Estimates, from a fitted model

For each compound: ML-estimated heat of formation [eV/atom]; ML-estimated shear modulus [GPa]; ML-estimated volume per atom [Å^3]
MnPt2Sb | -0.48, 28, 16.5
Al4Ni | -0.32, 54, 15.3
Be2Ce | -0.10, 38, 16.7
Nd5C3N9 | -1.24, 41, 14.6
BaI2O8 | -0.89, 20, 15.6
Ga3La | -0.59, 39, 22
orthorhombic CrO4Se (Cmcm, no. 63) | -1.48, 50, 12.2
PbP | -0.08, 31, 24
Ca5P3 | -1.24, 29, 26
Si3Os | -0.18, 110, 13.8
cubic Ag2CrSe4 (Fd-3m, no. 227) | -0.27, 10, 24
Ba6Ta4Fe2Ni3O22 | -2.80, 77, 13.0
nickel(II) hydride (NiH2) | 0.01, 60, 5.8
ClCs6InTe4 | -1.32, 6.4, 46
FeGa2Pt | -0.43, 49, 13.7
RbHoNi3Se5 | -0.94, 19, 23
Fe3Ga2Mn6O33Si3 | -1.76, 27, 14.4
FeI3 | -0.30, 7.8, 36
Bi2.44La1.56Ti3O12 | -2.80, 62, 12.8
GdO2 | -3.28, 65, 13.2
orthorhombic NNaSr (Pnma, no. 62) | -0.40, 30, 18.8
Cd0.95Sr0.05O | -1.40, 46, 13.4
CuF4Li2 | -2.65, 30, 10.3
K4SnTe4 | -0.97, 6.1, 41